Neural-network predictions for possibly hypothetical materials:

Ca$_{2}$FeO$_{6}$W (P$\bar{1}$), (11$\bar{1}$) surface plane, from the bulk band edges
functional: ML-r2SCAN meta-GGA
ionization energy: 3.7 eV